Predictions of a model fitted to DFT (not calculations):

ML-r²SCAN run on triclinic Na₅LaMo₄W₃O₂₅ (space group P-1) finished: rigidity modulus = 22 GPa
ML-r²SCAN run on InGaP₂ (001) contacted by Co₂P finished: energy per unit interface area = 1.1 J m⁻²